To the reader: each result here is what a machine-learned model estimates the named functional would give, not a calculation or measurement. Some random noise has been added.

The short answer is that the ML-HSE06 binding energy (drop in energy from two distant neutral defects to one neutral pair) for rhombohedral LaAlO3 containing an interstitial Mn atom and As at a site normally held by O as nearest neighbours is 3.9 eV.
In ML-r2SCAN, the segregation energy (dopant energy at the best interface site minus that inside the semiconductor) associated with a single Ru interstitial sitting between the IrGe film and the SiGe(110) surface (remark: an idealized interface) is -2.7 eV.
The table lists the ML-r2SCAN interfacial segregation energy (energy at the preferred interface site, taking the semiconductor interior as zero) for the amorphous La2O3/Si(001) heterointerface hosting the Zn interstitial (remark: an idealized interface; a learned potential made the glass) as -2.3 eV.
When the Pd(001)/ZrO2(-111) (baddeleyite structure) junction incorporating a sheet density of 1.4e15 B atoms per cm² (remark: not checked against measurements) is treated with ML-r2SCAN, the film-substrate work of separation (including relaxation, with the impurity remaining on the surface where it is more stable) is 1.0 J/m².
[ML-HSE06] The binding energy (separated minus paired, all defects neutral) for AlN (P63mc) containing Bi occupying one N site and Mo substituting for Al as nearest neighbours is 1.59 eV.
